Estimated by a model fitted to DFT

Calculations on the nearest-neighbour pair of a single Li interstitial and one B atom in place of a host C atom in 4H-SiC with estimated HSE06 (remark: shallow levels aren't counted) yield a +1/0 thermodynamic level (from VBM) of 0.2 eV.

Calculations on a complex of Li at an interstitial site and a single O vacancy at nearest-neighbour separation in bixbyite Sc2O3 with estimated HSE06 yield an energy released by the reaction v_O(+1) + Li_i(+1) → v_O–Li_i(+2) of -0.17 eV.

Calculations on K on Ga's site next to Ta on Ga's site in zinc-blende GaSb with estimated HSE06 yield a stabilization energy of the pair in K_Ga(-2) + Ta_Ga(0) → K_Ga–Ta_Ga(-2) of 0.02 eV.

Calculations on substitutional Cu on the Ga sublattice diffusing with a Ga vacancy carrying total charge -5 in β-Ga2O3 with ML-predicted r2SCAN yield a hopping barrier for long-range diffusion of 1.83 eV.

With ML-predicted HSE06, we obtain for the first-neighbour pair formed by substitutional Hf on the Zn site and Cr at an interstitial site in wurtzite ZnO (space group P63mc) a fixed-charge binding energy (q = +4) of -1.69 eV.

Calculations on the Na-on-W substitution next to a single Na atom replacing W in 2H-WS2 (space group P63/mmc) with ML-HSE06 (remark: shallow levels aren't counted) yield a location of ε(-1/-2) above the valence band edge of 0.36 eV.

With surrogate HSE06, we obtain for the Co interstitial and one Fe atom in an interstitial position side by side in baddeleyite-type HfO2 a binding energy for Co_i(+2) + Fe_i(+2) → Co_i–Fe_i(+4) of -0.63 eV.

With ML-predicted HSE06, we obtain for indium at a zinc site paired with substitutional sodium on the gallium sublattice in InGaZnO4 (space group P2/m) (an ordered alloy) an energy released by the reaction In_Zn(+1) + Na_Ga(0) → In_Zn–Na_Ga(+1) of 0.17 eV.

With estimated HSE06, we obtain for As on N's site next to Cl on N's site in bulk hexagonal BN a binding energy (Fermi level at the valence band's top) of -1.04 eV.

Calculations on a substitutional Ti impurity at the Be site adjacent to a vanadium interstitial defect in α-BeO with ML-predicted hybrid DFT (HSE06) (remark: shallow levels aren't counted) yield a (−/2−) double acceptor level above the valence band of 8.73 eV.

With surrogate HSE06, we obtain for a Zn_Si substitution next to a N interstitial in c-Si a binding energy (positive if they attract) (Zn_Si(-1) + N_i(+1) → Zn_Si–N_i(0)) of 1.55 eV.

With estimated HSE06, we obtain for C at a site normally held by O in the first coordination shell of one Sr atom in place of a host Hf atom in HfZrO4 (space group Pc) (an ordered alloy) (remark: shallow levels aren't counted) an energy of the -1/-2 transition below the conduction band bottom of 2.08 eV.

Calculations on a complex of a calcium atom occupying a titanium site and a Zr_Ti substitution in anatase TiO2 with estimated HSE06 (remark: shallow levels aren't counted) yield a ε(0/-2) measured down from the conduction band edge of 2.41 eV.

Calculations on a nearest-neighbor pair of Zn substituting for Al and Fe substituting for Al in alpha-Al2O3 with ML-predicted HSE06 yield a binding energy associated with Fe_Al(+2) + Zn_Al(0) → Fe_Al–Zn_Al(+2) of 0.25 eV.

With ML-HSE06, we obtain for zinc replacing an yttrium atom beside silicon at an yttrium site in bixbyite Y2O3 a binding energy associated with Si_Y(-1) + Zn_Y(-1) → Si_Y–Zn_Y(-2) of 0.46 eV.

With ML-predicted HSE06, we obtain for a complex of As on the Mo sublattice and the Ni interstitial at nearest-neighbour separation in 2H-MoS2 (space group P63/mmc) (remark: shallow levels aren't counted) a ε(0/-1) − E_V of 1.18 eV.

Calculations on In on Ga's site next to Zn on Ga's site in zinc-blende GaP (space group F-43m) with estimated HSE06 yield a Fermi-level-dependent binding energy at the conduction band's bottom of 0.01 eV.

Calculations on a missing P atom beside La on the In site in zinc-blende InP (space group F-43m) with ML-predicted HSE06 yield a charge-conserving binding energy for La_In(0) + v_P(+3) → La_In–v_P(+3) of 0.26 eV.

With ML-predicted r2SCAN, we obtain for interstitially diffusing Sb in charge state +5 in CdTe (zinc-blende) a long-range migration barrier of 1.56 eV.

With ML-HSE06, we obtain for the first-neighbour pair formed by one Cl atom in place of a host Se atom and one Fe atom in place of a host W atom in bulk 2H-WSe2 a neutral-state association energy of 0.46 eV.

With ML-HSE06, we obtain for substitutional Be on the Ce sublattice next to a Mo_Ce substitution in ceria (CeO2) (space group Fm-3m) (remark: shallow levels aren't counted) a thermodynamic -1/-2 level above the valence band of 3.05 eV.

With estimated r2SCAN, we obtain for interstitially diffusing Sn carrying total charge +1 in ZnTe (zinc-blende) a migration enthalpy of 0.91 eV.

With ML-estimated HSE06, we obtain for a nearest-neighbor pair of an extra, interstitial F atom and Nb on the Si site in alpha-quartz SiO2 (space group P3221) (remark: shallow levels aren't counted) a transition level above valence band (0/-1) of 5.81 eV.

With ML-estimated HSE06, we obtain for the Fe_Mg-Zn_Mg pair in rock-salt MgO a binding energy (attraction positive) for Fe_Mg(+1) + Zn_Mg(0) → Fe_Mg–Zn_Mg(+1) of 0.14 eV.

Calculations on Y occupying one Ga site and Y substituting for Ga on neighbouring sites in zinc-blende GaAs with estimated HSE06 yield a charge-conserving binding energy for Y_Ga(0) + Y_Ga(0) → Y_Ga–Y_Ga(0) of -0.1 eV.

With surrogate HSE06, we obtain for a single Ta atom replacing Ga and Y at a site normally held by Ga on neighbouring sites in wurtzite GaN a binding energy associated with Ta_Ga(+2) + Y_Ga(0) → Ta_Ga–Y_Ga(+2) of 0.19 eV.

With estimated HSE06, we obtain for W on In's site next to a vacancy of O in bixbyite In2O3 (space group Ia-3) (remark: shallow levels aren't counted) a transition level above valence band (+3/+2) of 2.29 eV.

With surrogate HSE06, we obtain for an interstitial Na atom and the H-on-Ge substitution on neighbouring sites in zinc-blende SiGe (space group F-43m) (an ordered alloy) (remark: shallow levels aren't counted) a transition level above valence band (0/-1) of 0.96 eV.

Calculations on Pd on Ge's site next to Zn on Ge's site in germanium with ML-predicted HSE06 yield a binding energy of the 0 complex of 1.07 eV.

Calculations on a single Cu vacancy paired with Zn on the Cu sublattice at nearest-neighbour distance in cuprite Cu2O with ML-HSE06 yield a binding energy, neutral complex from neutral partners of 2.36 eV.

With ML-estimated HSE06, we obtain for As occupying one N site and an extra O atom between lattice sites on neighbouring sites in β-Si3N4 a pair binding energy (As_N(+1) + O_i(0) → As_N–O_i(+1)) of 1.98 eV.

With estimated HSE06, we obtain for a complex of Ba on the Zr site and a Mg_Zr substitution in monoclinic ZrO2 a binding energy (positive if they attract) (Ba_Zr(0) + Mg_Zr(-2) → Ba_Zr–Mg_Zr(-2)) of 1.54 eV.